Properties predicted by machine learning (not first-principles results):

crystal	symmetry	functional	universal anisotropy index A^U
Y3Ni2Rh2Ge4	Immm	ML-r²SCAN	0.139